# Neural-network predictions for known or invented materials (not first-principles results)

CsScF4 (P-62m), (0001) slab / ML-r²SCAN / ionization potential (IP) 6.99 eV
Ti2RuAuSn2 (I-42d) / ML-r²SCAN (remark: without LO-TO splitting) / ω_max(Γ) 242 cm⁻¹